Tl3F(OH)6I2 (space group P1, No. 1)
functional: ML-r2SCAN shifted to the HSE06 gap
birefringence at long wavelengths: 0.10

Rh5Sn12Ag (space group C2/m, No. 12)
functional: ML-r2SCAN
resistivity times mean free path along worst axis: 35 ×10⁻¹⁶ Ω m²

U2PtC (space group P63/mmc)
functional: ML-r2SCAN
universal anisotropy index: 0.24

Na2NiZnSb2 (space group Pna21, No. 33)
functional: ML-r2SCAN
lead of parallel spins over the best other order: -3 meV per magnetic atom